Machine-learning estimates for materials that may not exist (not calculations):

[ML-HSE06+SOC] InAs0.1875P0.8125/GaAs0.4375Sb0.5625 heterojunction, strained to In0.25Al0.75As (001) (remark: this method failed a lab check): CBO (second layer − the first layer) = 0.38 eV
[ML-r²SCAN] Cu3AlO6 [P-3m1]: ε(0) = 18.6